SrSiP2O8 [C2/m], neutral missing silicon atom, Si-rich | ML-DFT-r2SCAN | formation energy: 15.24 eV
Rb2Te [Fm-3m], (111) surface | ML-r²SCAN+rVV10 | ionization potential (IP): 3.44 eV
junction between AlAs0.8125P0.1875 and Al0.25Ga0.75As0.5625P0.4375 on a (001) GaAs substrate | ML-HSE06 with spin–orbit coupling (remark: this method failed a lab check) | valence band lineup (AlAs0.8125P0.1875 measured from Al0.25Ga0.75As0.5625P0.4375): -0.38 eV
BaAl2TiO6 [C2/c], (110) surface | an ML model of the study of adsorption in HSE06 (starting from r²SCAN's structures) | hybrid-DFT (HSE06) adsorption energy for *N: 2.20 eV
ordered Ge0.5Si0.5O2 [P3121], substitutional chlorine on the oxygen site | ML-DFT-HSE06 (remark: further charges may be stable) | (0/+) defect level above the top of the valence band: 4.77 eV
yttrium oxyfluoride [P4/nmm] | ML-DFT-HSE06 | optical dielectric constant: 3.12
Mg4BeSe5 [I-4] | ML-r²SCAN+rVV10 | average electron effective mass: 0.243 m_e
GaCu7 [P6222] | ML-DFT-r2SCAN | bare plasma frequency ωpl: 7.29 eV
BS6Cl3 [R-3c] | ML-r²SCAN+rVV10 | estimated band gap: 2.71 eV
Ag8Cu4SeS3O16 [P-1] | ML-DFT-HSE06 | estimated band gap: 2.23 eV
Na4BaBi2 [R-3m] | ML-r²SCAN+rVV10 | average linear thermal expansion coefficient at 300 K: 28.9 ppm/K
strontium orthosilicate [Pnma] | ML-DFT-r2SCAN | hole mass: 3.4 m_e
HfGa3Br7 [Cm] | ML-DFT-HSE06 | estimated band gap: 3.04 eV
stack with a mixed oxide of titanium (75%) and zirconium (25%) between amorphous SiO2 and amorphous HfO2 | ML-DFT-r2SCAN (remark: a learned potential made the glass; this method failed a lab check; the HfO2 is largely crystalline) | threshold voltage shift: -0.066 V
1L-MoSSe (Se side down) in contact with TiS2 | ML-r²SCAN+rVV10 | unrelaxed work of adhesion: 0.30 J m-2
IrCdF6(11-20) [R-3], from the bulk band edges | ML-DFT-r2SCAN | ionization potential (IP): 7.48 eV
AlGaN2(10-10) covered by CaSi | ML-DFT-r2SCAN | interfacial energy: 0.88 J m-2
KSbSe2 [R-3m] | ML-DFT-r2SCAN | optical dielectric constant: 9.3
junction between In0.3125Ga0.6875As and In0.25Al0.375Ga0.375As on a (001) GaAs substrate | ML-HSE06 with spin–orbit coupling (remark: this method failed a lab check) | valence band lineup (In0.3125Ga0.6875As measured from In0.25Al0.375Ga0.375As): 0.23 eV
AlAs(110) covered by LaH2 | ML-r²SCAN with HSE06 band edges (remark: this method failed a lab check) | electron injection barrier: 0.55 eV
Cd0.625Mg0.375S/GaP on GaAs(001) | ML-HSE06 with spin–orbit coupling (remark: this method failed a lab check) | valence band lineup (Cd0.625Mg0.375S measured from GaP): -1.40 eV
Ti5SeO13 [C2] | ML-DFT-HSE06 | static relative permittivity: 42.2
Ca3PtAl8O16 [P-1] | ML-HSE06+D3 | estimated band gap: 3.79 eV
DyRbP4O12 [I4/m] | ML-DFT-r2SCAN (remark: without LO-TO splitting) | highest-frequency Γ mode without LO–TO splitting: 1296 cm⁻¹